Neural-network predictions for materials that may not exist (not calculations).

When the NbB/diamond(110) contact is calculated with ML-DFT-r2SCAN, the interface energy is 4.50 J/m².
When tetragonal Pd3Ni2Pt in No. 123 is calculated with ML-DFT-r2SCAN, the bulk modulus is 199 GPa.
When a pair of Lu_Te and Te_Lu antisite defects in orthorhombic RbLuGeTeO7 in No. 46 (charge: 0) is calculated with ML-DFT-r2SCAN, the energy to exchange two nearby atoms is 3.35 eV.
We ran ML-HSE06+SOC on In0.1875Al0.0625Ga0.75As/In0.9375Ga0.0625P on InP(110) (remark: this method failed a lab check) and found that its electron barrier from the first layer into the second is 0.25 eV.
We ran ML-r2SCAN+D4 on the (100) facet of orthorhombic Nd3NSe3 in No. 62 (remark: 4f levels left out) and found that its ionization potential is 5.08 eV.
When orthorhombic Ba2CdBiSb in No. 36 is calculated with ML-HSE06 with spin-orbit coupling where it matters, over all directions, the mean electron effective mass is 0.133 electron masses.
When rhombohedral CoTcF6 in No. 148 is calculated with ML-r2SCAN+U, the formation energy is -2.46 eV per atom.
When trigonal Sr4Sn2O9 in No. 165 is calculated with ML-DFT-r2SCAN, the electronic permittivity is 3.55.
We ran ML-DFT-r2SCAN on an isolated Se impurity in hexagonal Ru in No. 194 and found that its heat of solution from its element is 1.92 eV.
When Fdd2 Sr3P4(110) on I-42d CuBS2(101) is calculated with ML-r2SCAN+rVV10 (remark: this method failed a lab check), the work of separation is 1.13 J/m².
We ran ML-DFT-r2SCAN on tetragonal Ti9Ga2Al in No. 123 and found that its formation energy is -0.32 eV per atom.
We ran ML-DFT-HSE06 on the (110) facet of tetragonal Li3Ca2Mn14Nb6O40 in No. 107 (from the bulk band edges) and found that its ionization potential is 6.04 eV.
When an α-NdB3O6(10-1)/monoclinic La2SiO5(100) heterostructure is calculated with ML-r2SCAN+rVV10 with HSE06 band edges (remark: 4f levels left out), the valence offset (film less substrate) is -0.35 eV.
We ran ML-DFT-HSE06 on Cl on S's site in GeS2 in P42/nmc (remark: further charges may be stable) and found that its transition level above valence band (+1/0) is 1.40 eV.
We ran ML-DFT-r2SCAN on the (11-23) facet of rhombohedral Ba8Ca3ZnPd7 in No. 146 and found that its work function is 2.37 eV.
We ran ML-DFT-r2SCAN on ScHf2Ti6N11 in P-1 and found that its formation energy is -1.78 eV per atom.
We ran ML-HSE06 on a learned potential's paths on Al migration by the interstitial mechanism in Ga3AlP4 in P-43m (charge: 3, path: the easiest) and found that its migration barrier is 1.31 eV.
When a B antisite on the Al site (BAl) in monoclinic BAl2N3 in No. 8 (at the chemical potential limit most favorable to the defect) is calculated with ML-r2SCAN with HSE06 band edges (remark: further charges may be stable), the formation energy with Fermi level in mid gap is 1.53 eV.
We ran ML-DFT-r2SCAN on monoclinic AcAsS in No. 11 and found that its estimated band gap is 0.05 eV.
When Mg30Co3Cu5Sn2O40 in P4/mmm is calculated with ML-r2SCAN+U, the formation energy is -2.53 eV per atom.
When B on O's site in MgZnO2 in P3m1 is calculated with ML-r2SCAN with HSE06 band edges (remark: further charges may be stable), the transition level above valence band (0/-1) is 2.90 eV.
We ran ML-r2SCAN+rVV10 on Ge–P–Te–Se glass (13 at.% Ge, 12 at.% P, 55 at.% Te and 20 at.% Se) (remark: a learned potential made the glass) and found that its Young's modulus is 18.2 GPa.
When monoclinic Ba5Mg4V6O24 in No. 5 is calculated with ML-DFT-HSE06, the estimated band gap is 4.91 eV.
We ran ML-r2SCAN+rVV10 on cubic BaS(100) on top of cubic BaNbO3(100) (remark: this method failed a lab check) and found that its work of separation is 1.17 J/m².